# Learned estimates of DFT results for known or invented materials (not calculations)

We ran ML-r²SCAN+rVV10 on Y2AgAuSe4 (No. 187) and found that its effective mass (holes) is 0.76 m₀.
We ran ML-DFT (r2SCAN) on Ga4SnS7 (No. 7) and found that its effective mass (holes) is 2.53 m₀.
We ran ML-r²SCAN+rVV10 on C13H20ClNO4 (No. 2) and found that its effective mass (holes) is 12.0 m₀.
When Tl2SnBrF5 (I4mm) is calculated with ML-r²SCAN+rVV10, the effective mass (holes) is 1.45 m₀.
We ran ML-r²SCAN+rVV10 on C9H14O3 (No. 2) and found that its effective mass (holes) is 9.6 m₀.
When Mg2CsSbO6 (R3) is calculated with ML-DFT (r2SCAN), the effective mass (holes) is 9.3 m₀.
When Cs9K3Si2Bi4Au6 (P21/c) is calculated with ML-r²SCAN+rVV10, the effective mass (holes) is 2.67 m₀.
We ran ML-DFT (r2SCAN) on RbSO2Br (No. 120) and found that its effective mass (holes) is 1.87 m₀.